Y₄Ru₂Cu in R3̄m
functional: ML-r2SCAN meta-GGA
predicted band gap: 0.00 eV

CsLiMg₄In₂Se₈ in I4̄2m, Li antisite on the Mg site
functional: ML-r2SCAN with HSE06 band edges
remark: further charges may be stable
(0/−1) acceptor level above the valence band: 0.89 eV

CsPrTeBr2 in Cmcm
functional: ML-r2SCAN+rVV10
effective mass of electrons: 0.79 m₀

hingganite-(Y) (BeYSiO₄(OH))
functional: ML-r2SCAN meta-GGA
static ε_r: 9.1

NaHf₂Te₃ in P6̄m2, (112̄0) surface plane
functional: ML-RPBE
E_ads(Cl) from RPBE: -2.20 eV

a-La₂₆.₄Ba₈.₅Zr₅.₇O₅₉.₄
functional: ML-r2SCAN+rVV10
remark: a learned potential made the glass
ΔE_form: -3.55 eV atom⁻¹

TiNi₄Ir in C2/m
functional: ML-r2SCAN meta-GGA
G: 97 GPa

amorphous germanium-arsenic-selenium (12 at.% Ge, 57 at.% As and 31 at.% Se)
functional: ML-r2SCAN+rVV10
remark: a learned potential made the glass
ΔE_form: 0.02 eV atom⁻¹